## tetragonal AgIn5Se8 (001)/cubic YN (100)
ML-r2SCAN+rVV10 with HSE06 band edges results
valence-band offset (AgIn5Se8 minus YN): -1.11 eV

## tetragonal AgInS2 (101)/rhombohedral CdCN2 (01-12)
ML-r2SCAN+rVV10 with HSE06 band edges results
valence-band offset (AgInS2 minus CdCN2): 0.31 eV